V$_{3}$Sb/SiGe(001) interface by ML-r2SCAN → interfacial energy 0.96 J/m2
RhIn/GaN(10$\bar{1}$0) interface by ML-r2SCAN → interfacial energy 1.65 J/m2
ZrRh$_{3}$/ZnSe(001) interface by ML-r2SCAN → interfacial energy 0.35 J/m2
Y$_{2}$Au/Ga$_{2}$AsSb(001) interface by ML-r2SCAN → interfacial energy -1.41 J/m2
CoGa/BP(001) interface by ML-r2SCAN → interfacial energy 1.14 J/m2
Fe on 6H-SiC(000-1) by ML-r2SCAN → interfacial energy 4.30 J/m2
Ru$_{2}$B$_{3}$/CdSe(0001) interface by ML-r2SCAN → interfacial energy 1.26 J/m2
Hf/4H-SiC(000$\bar{1}$) interface by ML-r2SCAN → interfacial energy -0.47 J/m2
TiOs/AlGaN$_{2}$(000$\bar{1}$) interface by ML-r2SCAN → interfacial energy 1.86 J/m2
Ta3B4 on 6H-SiC(0001) by ML-r2SCAN → interfacial energy 2.17 J/m2
CoAl/ZnO(0001) interface by ML-r2SCAN → interfacial energy -1.74 J/m2
HfGe$_{2}$/ZnTe(110) interface by ML-r2SCAN → interfacial energy 0.69 J/m2
HfRu/InGaAs$_{2}$(110) interface by ML-r2SCAN → interfacial energy 0.89 J/m2
YGe/BAs(001) interface by ML-r2SCAN → interfacial energy -0.01 J/m2
Eu on ZnSe(110) by ML-r2SCAN → interfacial energy -4.46 J/m2
PtGe/N-terminated diamond(001) interface by ML-r2SCAN → interfacial energy 3.85 J/m2
ScNiSi/ZnTe(001) interface by ML-r2SCAN → interfacial energy 0.36 J/m2
VSn$_{2}$/BAs(001) interface by ML-r2SCAN → interfacial energy 0.85 J/m2
CaMg$_{2}$/BAs(001) interface by ML-r2SCAN → interfacial energy -0.72 J/m2
HfRu/InGaP$_{2}$(110) interface by ML-r2SCAN → interfacial energy 0.75 J/m2
ScRh$_{3}$/InAlAs$_{2}$(110) interface by ML-r2SCAN → interfacial energy -0.02 J/m2
ZrRh$_{3}$/AlP(001) interface by ML-r2SCAN → interfacial energy 0.11 J/m2
TaSn2 on 3C-SiC(110) by ML-r2SCAN → interfacial energy 2.28 J/m2
PtCoO$_{2}$/Ge(110) interface by ML-r2SCAN → interfacial energy -1.64 J/m2